Estimates from a network trained on simulations for materials that may not exist (not calculations).

[ML-r²SCAN+rVV10] amorphous W57B43 at 2.391 g/cm³ (remark: a learned potential made the glass): formation energy per atom (E_form) = 0.19 eV/atom
[ML-r²SCAN] Li2ZnGeS4 (I-4), temperature: 300: average LTC at 300 K excluding isotope scattering, from r2SCAN Boltzmann transport calculations = 10.0 W/(m K)
[ML-HSE] a-GeAsTe (atomic ratio Ge:As:Te = 28:48:24) (remark: a learned potential made the glass): predicted E_gap (excl. tail states) = 1.41 eV
[ML-r²SCAN] YZr2Si3Ir4 (P-4m2): formation energy from the elements = -1.06 eV/atom
[ML-r²SCAN with HSE06 band edges] rhombohedral AgYS2 (R-3m), zirconium substitutional on yttrium (Zr_Y) (remark: further charges may be stable): ε(0/-) − E_v = 2.50 eV
[an ML model of a dielectric-dependent hybrid + SOC] β-Al1.25In0.5Ga0.25O3–β-Al1.25Ga0.75O3 heterointerface on β-Al0.5In0.5GaO3(001) (remark: this method failed a lab check): hole barrier from β-Al1.25In0.5Ga0.25O3 into β-Al1.25Ga0.75O3 = 0.03 eV
[ML-r²SCAN] tetragonal Zr3Ga2In (P4/mmm): plasma frequency = 4.73 eV
[ML-r²SCAN] orthorhombic copper(II) fluoride (CuF2) (Pnma), temperature: 300 K: k_L (no isotope scattering) = 4.5 W/(m K)
[ML-r²SCAN with HSE06 band edges] AlF3 (R-3c), interstitial Li (remark: further charges may be stable): ε(+/0) − E_v = 8.74 eV
[ML-r²SCAN on a learned potential's paths] hexagonal La2YSc3N6 (P61), nitrogen vacancy migration, ion charge: -3, path: the easiest: barrier height for migration = 1.52 eV
[ML-r²SCAN] crystalline Ru3Hf electrode on a-Al2O3 (remark: a learned potential made the glass): unrelaxed work of adhesion = 2.95 J/m2
[an ML model of a learned potential] amorphous Si14Ge25Sb7Te54: specific mass = 5.01 g/cm^3
[ML-RPBE] orthorhombic ThPd2P2(1 2 1) surface (Pnma): ΔE_N (RPBE) = -0.44 eV
[ML-r²SCAN] orthorhombic La2O2(O2) (Amm2): formation energy from the elements = -3.02 eV/atom
[ML-r²SCAN+rVV10] a-SnTeS (atomic ratio Sn:Te:S = 44:24:32) (remark: a learned potential made the glass): gravimetric density = 5.10 g/cm^3
[ML-r²SCAN+rVV10 with HSE06 band edges] I4/mmm Ba2PbO4(112) on P-3m1 SnS2(0001): hole barrier from Ba2PbO4 into SnS2 = 0.87 eV
[ML-r²SCAN+rVV10] stack of two GaI3 monolayers (remark: this method failed a lab check): work of separation = 0.174 J/m2
[ML-r²SCAN+rVV10] amorphous Bi56Hf23B13Si8 oxynitride with 29% N (remark: a learned potential made the glass): E-modulus = 69 GPa
[ML-r²SCAN] hexagonal manganese (Mn) (P63/mmc), isolated Cr impurity: enthalpy of solution from the pure element = -0.03 eV
[ML-r²SCAN+rVV10] monoclinic Ca6Te5Se (C2/m), temperature: 300 K: k_L (no isotope scattering) = 6.5 W/(m K)
[ML-r²SCAN+rVV10] orthorhombic aluminum selenide (Al2Se3) (Pnma), (1 0 1) facet: surface energy per unit area = 0.45 J/m2
[ML-r²SCAN and HSE06] triclinic SrCuO2(O2) (P-1): static dielectric constant ε_0 = 8.3
[ML-r²SCAN] BaLa7Y7Sc14Al2Pt (P4mm): shear modulus = 24.5 GPa
[ML-r²SCAN+rVV10 with HSE06 band edges] TiP2S6(110) on top of Cu2ZnSiS4(010): hole barrier from TiP2S6 into Cu2ZnSiS4 = -1.27 eV